Machine-learning estimates, not calculations

ML-HSE06 gives the Li interstitial with an interstitial Cr atom as its nearest neighbour in monoclinic HfO2 (remark: shallow levels aren't counted) a thermodynamic +5/+4 level above the valence band of 0.97 eV.
ML-HSE06 gives Ag on Al's site next to interstitial Fe in rhombohedral LaAlO3 (remark: shallow levels aren't counted) a ε(+1/0) referenced to the valence band edge of 1.94 eV.
surrogate HSE06 predicts that the Hf_Ga-Sn_Ga complex in zinc-blende GaAs (remark: shallow levels aren't counted) has a transition level above valence band (+2/0) of 1.34 eV.
surrogate HSE06 predicts that N on the C sublattice next to an interstitial Co atom in 4H-SiC (remark: shallow levels aren't counted) has a +1/0 thermodynamic level (from VBM) of 2.31 eV.
surrogate HSE06 gives the Ti_Si-Mn_i pair in diamond cubic Si [Fd-3m] (remark: shallow levels aren't counted) a (+2/+1) level measured from the valence band maximum of 0.4 eV.
ML-HSE06 predicts that a nearest-neighbor pair of a Zr_Al substitution and molybdenum on the aluminum site in w-AlN (remark: shallow levels aren't counted) has a transition level above valence band (+3/+2) of 1.32 eV.
surrogate HSE06 predicts that the Ag_Ga-V_N pair in wurtzite GaN (remark: shallow levels aren't counted) has a ε(0/-1) referenced to the valence band edge of 1.41 eV.
ML-predicted HSE06 gives a complex of Ga substituting for Sb and Sc substituting for Ga in zinc-blende GaSb (remark: shallow levels aren't counted) a 0/-1 level relative to the VBM of 0.18 eV.